ML-r2SCAN+rVV10 gives a two-layer InSiTe3 slab (remark: this method failed a lab check) a work of separation of 0.260 J/m².
ML-r2SCAN+rVV10 predicts that bilayer MgCl2 (remark: this method failed a lab check) has a work of separation of 0.168 J/m².
ML-r2SCAN+rVV10 gives bilayer HfCdTeS6 (remark: this method failed a lab check) a work of separation of 0.284 J/m².
ML-r2SCAN+rVV10 predicts that a two-layer Ba3Fe2O5Br2 slab (remark: this method failed a lab check) has a work of separation of 0.320 J/m².